| Crystal | Symmetry | Method | Elastic anisotropy (universal index) |
|---|---|---|---|
| chromium iridium boride Cr3IrB3 | Cmcm, No. 63 | ML-r²SCAN | 0.4 |